Estimates, from a fitted model

# ML-estimated maximum zone-centre phonon frequency [cm⁻¹]; ML-estimated Debye temperature θ_D [K]; ML-estimated thermal expansion coefficient α [10⁻⁶/K]; ML-estimated heat of formation [eV/atom]; ML-estimated mean atomic volume [Å³]
Zn2NBr0.44I0.56: 601 270 13 -0.54 19.2
Cr3Rb7BrF21: 688 190 32 -2.77 18.1
DyPSe4: 452 190 12 -0.98 26
K2Sc2Sb3: 260 200 20 -0.79 32
Ag0.28Na2.72YCl6: 296 230 29 -2.22 25
CsSe2Cl: 290 130 37 -0.98 35
Ti0.5Nb0.5Si2: 417 670 10 -0.58 14.4
ReO3F: 1096 210 29 -1.67 14.1
As8I2O11: 794 230 25 -1.18 18.3
Rb6Sr2Cr3GeC6: 1109 200 21 -0.05 26
Rb4Te2Cl11: 298 160 40 -1.43 30
Mn9Sn6GaTe19: 195 170 14 -0.39 29
InO: 505 270 9 -1.59 17.5
Zn0.51Ga0.49O2: 863 520 9 -1.40 10.4
Mg3EuCN4 (I41/a, no. 88): 1464 440 10 -0.93 13.4
Na2C2S4 (P21/c, no. 14): 1225 250 30 -0.49 20